Machine-learning estimates, not calculations

| Formula | Method | Work of separation [J/m²] |
|---|---|---|
| ZrN(100)/Ti2InN(0001) | ML-estimated r2SCAN+rVV10 | 2.62 |
| Cs2PtCl6(110)/IrF3(10-14) | ML-estimated r2SCAN+rVV10 | 1.01 |